Machine-learning estimates, not calculations

| crystal | space group | case | functional | remark | result |
|---|---|---|---|---|---|
| zinc-blende ZnS | F-43m | Ba substituting for Zn in the first coordination shell of As occupying one Zn site | surrogate HSE06 | shallow levels aren't counted | energy of the +1/-1 transition above the valence band top 2.21 eV |
| cubic Sc2O3 | - | Cl_O-Mg_Sc pair | ML-predicted HSE06 | shallow levels aren't counted | +3/+2 charge-state transition energy above the VBM 0.14 eV |
| c-BN | - | F substituting for N adjacent to an interstitial vanadium atom | ML-hybrid DFT (HSE06) | shallow levels aren't counted | charge-state transition level (4+/3+) referenced to the VBM 1.62 eV |
| diamond-cubic Ge | Fd-3m | complex of the vacancy and a substitutional vanadium impurity | ML-predicted HSE06 | shallow levels aren't counted | transition level ε(1-/2-) measured from the VBM 0.47 eV |
| m-ZrO2 | - | interstitial Fe atom directly beside interstitial Cr | ML-estimated HSE06 | shallow levels aren't counted | position of the +5/+4 level above the VBM 1.41 eV |
| bulk 2H-MoS2 | - | barium at a molybdenum site next to a P_S substitution | estimated HSE06 | shallow levels aren't counted | 0/-1 level, VBM-referenced 0.44 eV |
| β-Ga2O3 | - | Cu on Ga's site next to Mo on Ga's site | ML-predicted HSE06 | shallow levels aren't counted | location of ε(+3/+2) above the valence band edge 0.72 eV |
| SiGe, ordered as zinc blende (the real alloy is random) | - | Ge vacancy immediately neighbouring Y substituting for Ge | ML-estimated HSE06 | shallow levels aren't counted | transition level above valence band (-1/-2) 0.81 eV |
| o-HfO2 | Pca21 | nearest-neighbor pair of substitutional tantalum on the hafnium sublattice and substitutional phosphorus on the oxygen sublattice | estimated HSE06 | shallow levels aren't counted | +6/+4 ionization level above the VBM 1.83 eV |
| wurtzite AlN | P63mc | N on the Al sublattice immediately neighbouring Na substituting for Al | ML-HSE06 | shallow levels aren't counted | (-4/-5) level measured from the valence band maximum 5.23 eV |
| bromellite (BeO) | - | P-on-Be substitution directly beside the Mg_Be substitutional defect | estimated HSE06 | shallow levels aren't counted | ε(+1/-1) − E_V 6.44 eV |
| cuprite Cu2O | - | Be at an interstitial site adjacent to Nb on the Cu sublattice | ML-estimated HSE06 | shallow levels aren't counted | transition level above valence band (+1/0) 1.58 eV |
| α-quartz SiO2 | P3221 | Ge on the Si site next to interstitial Si | estimated HSE06 | shallow levels aren't counted | ε(+2/+1) referenced to the valence band edge 3.43 eV |
| bulk 2H-WSe2 | - | single Co interstitial directly beside a single Ba atom replacing W | ML-estimated HSE06 | shallow levels aren't counted | E(+1/0) − E_VBM 0.23 eV |
| rutile SnO2 | - | Ag on Sn's site next to Zn on Sn's site | ML-predicted HSE06 | shallow levels aren't counted | +1/0 thermodynamic level (from VBM) 0.47 eV |
| zinc-blende GaAs | - | Fe_Ga-Si_As complex | ML-estimated HSE06 | shallow levels aren't counted | -1/-2 level relative to the VBM 1.07 eV |
| bixbyite Y2O3 | - | K atom at an interstitial site beside Mn substituting for Y | estimated HSE06 | shallow levels aren't counted | ε(+3/+2) referenced to the valence band edge 0.29 eV |
| α-GaN | - | complex of a W_Ga substitution and a F_i interstitial | ML-estimated HSE06 | shallow levels aren't counted | position of the +2/+1 level above the VBM 1.62 eV |
| 4H-SiC | - | B at a site normally held by Si and F substituting for C on neighbouring sites | ML-estimated HSE06 | shallow levels aren't counted | +1/0 level, VBM-referenced 1.9 eV |
| silicon | - | Sb_Si-Se_Si pair | surrogate HSE06 | shallow levels aren't counted | ε(+1/0) − E_V 1.02 eV |
| diamond | - | N_i interstitial beside an extra, interstitial N atom | estimated HSE06 | shallow levels aren't counted | (0/-2) level measured from the valence band maximum 4.82 eV |
| wurtzite ZnO | P63mc | complex of titanium substituting for zinc and a hydrogen interstitial | ML-estimated HSE06 | shallow levels aren't counted | transition level above valence band (+3/+2) 1.92 eV |
| α-Al2O3 | R-3c | In on Al's site next to Li on Al's site | estimated HSE06 | shallow levels aren't counted | transition level above valence band (+2/+1) 0.14 eV |
| quartz-type GeO2 | - | Cl substituting for O adjacent to Se on the O sublattice | estimated HSE06 | shallow levels aren't counted | ε(+2/+1) referenced to the valence band edge 1.07 eV |